Note: every value here is a machine-learned estimate of the named method's result; none was calculated or measured. Some random noise has been added.

Property: interface segregation energy; system: the Te-on-Si substitution at the buried interface of Ni$_{5}$Ga$_{3}$-covered silicon(111) (remark: an idealized interface); ML-predicted r2SCAN meta-GGA value: -1.1 eV.
With exchange and correlation described by ML-predicted r2SCAN meta-GGA, the dopant segregation energy (best interface site relative to the semiconductor interior, negative if the interface is preferred) for an interstitial Hf atom in the interfacial region of thallium (hcp)/germanium(111) (remark: an idealized interface) is about -1.7 eV.
The entry for lithium fluoride (110) covered first with 5.2 Cl atoms per square nanometre and then with nickel(001) (remark: this method failed a lab check: a work of adhesion's change between two substrates) records the ML-predicted r2SCAN+rVV10 relaxed work of separation as 0.3 J m⁻².
The ML-predicted HSE06 hybrid DFT value of the association energy (> 0 is attractive) for neutral pair from neutral constituents for O at an interstitial site paired with Co at an interstitial site (O_i–Co_i) in 2H-Se2W is 0.9 eV.
The segregation energy that ML-predicted r2SCAN meta-GGA assigns to an extra Ni atom between lattice sites at the buried interface of Sr$_{5}$Ge$_{3}$-covered SiGe(100) (remark: an idealized interface) is -1.09 eV.
As for Sc at an interstitial site next to a N dopant on an O site in bromellite (beryllia), the binding energy of the complex (neutral defects, isolated defects minus complex) with ML-predicted HSE06 hybrid DFT comes out at 7.5 eV.
